Values estimated by a neural network for known or invented materials (not simulated directly).

When the interface between Zr2Ag and Si(110), with La segregated at the interface is calculated with ML-r2SCAN with HSE06 band edges (remark: this method failed a lab check), the electron barrier is 0.35 eV.